Estimates, from a fitted model

For each compound: ML-estimated room-temperature resistivity [μΩ cm]; ML-estimated enthalpy of formation ΔH_f [eV/atom]; ML-estimated melting temperature [K]; ML-estimated volume per atom V₀ [Å³]
Tl₉H₂ = 33.6 0.10 426 25.3
Ru₁₀H₉ = 19.0 0.06 1452 8.11
GdPt3Sb = 98 -0.92 1719 19.10
RbEu(NiP)4 = 59 -0.75 1388 17.59
Sb2AgAs = 89 0.04 690 26.9
CdPdYb = 23.5 -0.68 1148 21.6
Dy2Ni7B3 = 35.8 -0.53 1622 11.86
La₂.₇₆Ce₀.₂₄Ni₂B₂N₂.₉₂ = 74 -1.16 1811 14.15
Sn₆Gd₃Sr = 104 -0.73 1453 27.4
Co₄NdP = 72 -0.51 1548 13.82
Sn₁₃Tb₃Ge₄ = 42.4 -0.36 818 24.6
CoYPO = 138 -2.12 1846 14.55
Na₀.₉Au₀.₁Co₄Sb₁₂ = 116 -0.15 1076 22.4
Gd₂₁Ru₈Bi₆.₇₂As₀.₂₈N₁₂ = 348 -1.17 1717 20.2
La₃Co₂Br₂C₂.₁₇Ga₀.₇₅ = 197 -0.95 1471 20.8
Ta₃S₄ = 306 -1.13 1864 18.60
LaSb₃P = 92 -0.66 1145 27.5
Fe₇Te = 83 0.00 1483 13.30
GaTa₃ = 92 -0.17 2208 17.20
Rh9Se8 = 121 -0.38 1385 16.70
Zr₂OSe = 150 -2.17 2200 16.09
LuRhSn = 78 -0.92 1871 20.0
Mn2TlB2 = 201 -0.14 1469 11.72
TiMgTbC = 71 -0.43 1604 18.60